compound	symmetry	theory	reflectance at the dip [%]
As2IrLaNi	P4/nmm, No. 129	ML-DFT-r2SCAN	39.0
C4Ga5	P21/c, No. 14	ML-DFT-r2SCAN	28.9
Sn2SbSe6	C2/m	ML-r²SCAN+rVV10	29.3
MnN4SrY2	Cmcm, No. 63	ML-DFT-r2SCAN	22.4
Ga2Ni4RhZr	R-3m, No. 166	ML-DFT-r2SCAN	46.9
Hf2Al3B26Au	Cmmm	ML-DFT-r2SCAN	28.8
InZrAs2	P-3m1	ML-r²SCAN+rVV10	41.9
C2ScZr3	P2/m, No. 10	ML-DFT-r2SCAN	32.3
In9Mg3S2	P4mm, No. 99	ML-DFT-r2SCAN	68.4
Ca2CuAl	R3m	ML-r²SCAN+rVV10	48.9
BaMgAgAl2	Imm2	ML-DFT-r2SCAN	53.3
Ir2TiY2	C2/c, No. 15	ML-DFT-r2SCAN	45.0
C2CuRh3	P63/mmc, No. 194	ML-DFT-r2SCAN	48.5
Y20Ge6Sb6P	P-62m	ML-DFT-r2SCAN	37.6
ZrMo2Si2C	P4/mmm	ML-DFT-r2SCAN	45.8
Fe7Si2	P-3m1, No. 164	ML-DFT-r2SCAN	47.6
CuNb2Ti	P4/nmm, No. 129	ML-DFT-r2SCAN	52.7
Nb2Ru9Ti9W3	P4/mmm, No. 123	ML-DFT-r2SCAN	55.5
Pd2Ru	Fd-3m, No. 227	ML-DFT-r2SCAN	69.5
CoNb4Ni	P4/mmm, No. 123	ML-DFT-r2SCAN	55.7
BaFeMgPt	R3m, No. 160	ML-DFT-r2SCAN	41.0
BaBi2Cu2O4Te2	I4/mmm	ML-r²SCAN+rVV10	7.7
CdHf18Sb6Zn2	R-3m, No. 166	ML-DFT-r2SCAN	45.3
AuBa2Ge3Ir4	Pmmm, No. 47	ML-DFT-r2SCAN	44.1